Estimates, from a fitted model

# ML-estimated E_g [electron volts]; ML-estimated thermal conductivity [W/(m K)]; ML-estimated high-frequency dielectric constant; ML-estimated highest phonon frequency [cm⁻¹]; ML-estimated volume per atom [Å³ per atom]
K4Nb3Se15: 1.57, 0.95, 6.3, 320, 29
MgSb2S3.38Se0.62: 1.53, 1.02, 8.7, 343, 24
Al4C4Pd: 1.60, 12.4, 8.3, 896, 11.5
Ba3La3NdO9: 4.69, 1.14, 4.09, 602, 18.6
B2ClIO2: 5.12, 3.23, 2.88, 1708, 22
CrAg(AsS3)2 (P2/c): 1.25, 1.16, 9.0, 450, 21
NaMn0.03Fe0.97W2O8: 2.26, 2.76, 4.41, 959, 12.6
K2CdGeS4: 3.26, 1.15, 4.32, 399, 25
Y2ZnS4: 2.78, 3.11, 5.3, 359, 24
Ge0.18Sn0.82S: 1.28, 0.84, 11.8, 313, 24
Sr14Sn3As11.04Sb0.96: 0.98, 1.05, 9.0, 212, 30
Co4DyO7Sr (P31c, #159): 1.64, 2.71, 4.34, 682, 13.1
GaMgS4Sc: 2.85, 2.45, 5.4, 410, 21
CsO7ScV2 (P2_1/c, #14): 2.89, 1.89, 3.56, 983, 16.7
Cd0.13Hg0.87Te: 0.14, 0.86, 13.0, 153, 34
BiDyO8P2: 4.40, 2.04, 3.59, 1101, 13.0